According to ML-r2SCAN+U and PBEsol+U, MnN2TiO8 (space group Cmmm) has a phonon contribution to the static permittivity of 15.